# Neural-network predictions for real and hypothetical materials

With ML-HSE06 hybrid DFT, we obtain for a vacancy on the Be sublattice in ZnBe₃Se₄ (P4̄3m, cubic) (remark: further charges may be stable) a trap level Et − Ev (-1/0) of 0.66 eV.
Calculations on a vacancy on the Te sublattice in GeTe₂ (I4̄2d, tetragonal) with ML-DD-RSH-CAM (remark: further charges may be stable) yield a trap level Et − Ev (-1/0) of 0.61 eV.
Calculations on Cd vacancy in Cu2CdSnSe2S2 (C2) with ML-r2SCAN with HSE06 band edges (remark: further charges may be stable) yield a trap level Et − Ev (-1/0) of 0.03 eV.
With ML-r2SCAN+rVV10 with HSE06 band edges, we obtain for a Sc atom occupying a Tm lattice site in Tm₂GeTe₄ (P2, monoclinic) (remark: further charges may be stable; 4f levels left out) a trap level Et − Ev (-1/0) of 1.24 eV.
With ML-r2SCAN with HSE06 band edges, we obtain for a Mg atom occupying a Cu lattice site in ThCu₂As₂ (P3̄m1, trigonal) (remark: further charges may be stable) a trap level Et − Ev (-1/0) of 0.63 eV.
With ML-DD-RSH-CAM, we obtain for a Cr atom occupying a Cu lattice site in CuBi₂Ta₂O₉ (Cmc2₁, orthorhombic) (remark: further charges may be stable) a trap level Et − Ev (-1/0) of 3.94 eV.
Calculations on a N-on-H antisite in NH₄N₅ (Pcca, orthorhombic) with ML-DD-RSH-CAM (remark: further charges may be stable) yield a trap level Et − Ev (-1/0) of 6.07 eV.
Calculations on H in an interstitial position in Lu₂WO₆ (P2/c, monoclinic) with ML-HSE06 hybrid DFT (remark: further charges may be stable) yield a trap level Et − Ev (-1/0) of 4.46 eV.
Calculations on Si on As's site in LiAsF6 (R-3) with ML-HSE06 hybrid DFT (remark: further charges may be stable) yield a trap level Et − Ev (-1/0) of 2.42 eV.
With ML-r2SCAN+rVV10 with HSE06 band edges, we obtain for a N atom occupying a Se lattice site in MgSe (P6₃mc, hexagonal) (remark: further charges may be stable) a trap level Et − Ev (-1/0) of 0.88 eV.
With ML-r2SCAN with HSE06 band edges, we obtain for As on Se's site in Cs7SiAs7SeS14 (P1) (remark: further charges may be stable) a trap level Et − Ev (-1/0) of 1.41 eV.
With ML-r2SCAN with HSE06 band edges, we obtain for a K atom occupying a Ba lattice site in Ba₇Zr(BO₃)₆ (R3̄, rhombohedral) (remark: further charges may be stable) a trap level Et − Ev (-1/0) of 1.44 eV.
Calculations on a vacancy on the Nb sublattice in ZnHfNb₂O₈ (P4₂/mcm, tetragonal) with ML-HSE06 hybrid DFT (remark: further charges may be stable) yield a trap level Et − Ev (-1/0) of 1.56 eV.
Calculations on a Li atom occupying a Mg lattice site in Ca₂MgAs₂ (Cmc2₁, orthorhombic) with ML-HSE06 hybrid DFT (remark: further charges may be stable) yield a trap level Et − Ev (-1/0) of 0.03 eV.
With ML-r2SCAN+rVV10 with HSE06 band edges, we obtain for a vacancy on the Ge sublattice in Cd₂GeO₄ (Fddd, orthorhombic) (remark: further charges may be stable) a trap level Et − Ev (-1/0) of 2.13 eV.
With ML-HSE06 hybrid DFT, we obtain for a Si atom occupying a vanadium lattice site in monazite-type LaVO₄ (remark: further charges may be stable) a trap level Et − Ev (-1/0) of 1.04 eV.